Wherever a method is named below, the value is a machine-learned estimate of what it would give, not a calculation or measurement. Some random noise has been added.

For the bulk-to-interface transfer energy (dopant energy at the best interface site minus that in the semiconductor) of one beryllium atom in place of a host Si atom located at the Si(100)/a-Al₂O₃ boundary (remark: an idealized interface; a learned potential made the glass), ML-estimated r2SCAN yields about -1.2 eV.
Evaluating the segregation energy per dopant atom for substitutional indium placed at the Ni₄B₃ (relaxed from COD 1510942)-on-Si(100) interface (remark: an idealized interface) with ML-estimated r2SCAN gives -1.7 eV.
Using ML-estimated r2SCAN, we find that the segregation energy (best interface site versus semiconductor bulk, negative values favour pile-up) for the Li/Si(100) interface with boron occupying one Si site (remark: an idealized interface) is -1.1 eV.
For reference, the ML-estimated r2SCAN solute segregation energy (energy with the dopant at its preferred interface site less that with it in the semiconductor) for the Ru_i defect sitting between the IrSn film and the Ge(100) surface (remark: an idealized interface) is about -1.8 eV.
Density functional theory with ML-estimated r2SCAN puts the segregation energy (energy change on moving the dopant from inside the semiconductor to its most stable interface site) for an interface between a-Al₀.₆Si₀.₄O₁.₇ and Si(100) containing an extra scandium atom between lattice sites (remark: an idealized interface; a learned potential made the glass) at -2.13 eV.
With ML-estimated r2SCAN, the bulk-to-interface segregation energy for substitutional nitrogen at the V₃Pt (relaxed from COD 1538794)/Ge(110) interface (remark: an idealized interface) is -2.4 eV.
Note on boron on a host lattice site in the interfacial region of CaGe/Si(110) (remark: an idealized interface): dopant segregation energy with ML-estimated r2SCAN is -0.63 eV.
Method: ML-estimated r2SCAN; property: best-site segregation energy (interface minus semiconductor interior); structure: lithium at an interstitial site at the plane of contact between a-Dy₂O₃ and SiGe(100) (remark: an idealized interface; a learned potential made the glass); value: about -1.69 eV.
The value we adopt for the ML-estimated r2SCAN segregation energy (energy change on moving the dopant from inside the semiconductor to its most stable interface site) of the PtGa₂/Ge(111) heterointerface hosting the Au_i defect (remark: an idealized interface) is about -2.05 eV.
Going by ML-estimated r2SCAN, the interface segregation energy (referenced to the dopant inside the semiconductor, negative if the best interface site attracts it) for the B_Si substitutional defect at the plane of contact between NiSi₂ and SiGe(110) (remark: an idealized interface) should be -0.6 eV.
